ML estimates for possibly hypothetical materials.

crystal & symmetry & functional & valence spin splitting coefficient α [eV Å] \\
\hline
Cs2 Li2 Te4 Zr1 & C222 & ML-r2SCAN + SOC & 0.1182 \\
Cl12 Li2 Rb2 S1 Te1 & P-1 & ML-r2SCAN + SOC & 0.0000 \\
F6 K3 Rb2 Tl1 & C2/m & ML-r2SCAN + SOC & 0.0000 \\
Na1 Rb3 Te6 Th2 & C2/m & ML-r2SCAN + SOC & 0.0000 \\
Cl2 Mn1 & I-43m & ML-r2SCAN + SOC & 0.0033 \\
C28H16Cu2CoSe12 & P-1 & ML-r2SCAN + SOC & 0.0000 \\
Ca3Sc2UN6 & C2/m & ML-r2SCAN + SOC & 0.0000 \\
Br1 Cd10 H10 N1 O3 S1 & P-1 & ML-r2SCAN + SOC & 0.0000 \\
C4H10RaN2O5 & P-1 & ML-r2SCAN + SOC & 0.0000 \\
C10H11Hf3O3 & P-1 & ML-r2SCAN + SOC & 0.0000 \\
C38H22Br2N2Se6Zn & P-1 & ML-r2SCAN + SOC & 0.0000 \\
In1 Rh1 Se3 & Pnma & ML-r2SCAN + SOC & 0.0000 \\
Bi3 I5 O10 Po4 & C2/m & ML-r2SCAN + SOC & 0.0000 \\
Ba3 S4 Sr1 & Cmmm & ML-r2SCAN + SOC & 0.0000 \\
As1 Cd3 P1 & Pmn21 & ML-r2SCAN + SOC & 0.2583 \\
As2 Ba3 Cl9 Fr3 N1 & P-1 & ML-r2SCAN + SOC & 0.0000 \\
F2 H1 K1 & I4/mcm & ML-r2SCAN + SOC & 0.0000 \\
CsSr2Mo3Se10 & P1 & ML-r2SCAN + SOC & 0.1157 \\
C38H22Br2N2O6Ni & P-1 & ML-r2SCAN + SOC & 0.0000 \\
Cs1 Nb1 O3 & Ima2 & ML-r2SCAN + SOC & 0.0800 \\
Pb15WS48 & P1 & ML-r2SCAN + SOC & 0.1316 \\
Au6 F4 Fe2 K5 Se4 & C2 & ML-r2SCAN + SOC & 0.1640 \\
BaTa2O6 & P21/c & ML-r2SCAN + SOC & 0.0000 \\
K4 O4 Pb1 & P-1 & ML-r2SCAN + SOC & 0.0000 \\
RbPF6 & P2/m & ML-r2SCAN + SOC & 0.0000 \\
Ag18 Bi5 Se18 Ta1 & P1 & ML-r2SCAN + SOC & 0.3236 \\
Li2 S1 Se2 Si1 & Cmc21 & ML-r2SCAN + SOC & 0.1143 \\
H5 In1 Sr1 & Pnma & ML-r2SCAN + SOC & 0.0000 \\
Cu2H4C7S3N3 & P-1 & ML-r2SCAN + SOC & 0.0000 \\
Rb4GeSe4 & C2/c & ML-r2SCAN + SOC & 0.0000 \\
Ba2 Mo1 O10 W2 & R-3m & ML-r2SCAN + SOC & 0.0000 \\
Al2 Ca1 Hf1 O6 & I41/a & ML-r2SCAN + SOC & 0.0000 \\